Approximate values from a learned model for real and hypothetical materials (not simulated directly):

ML-r²SCAN+U predicts that MoO6PSr [P312, no. 149] has a bulk modulus of 116 GPa.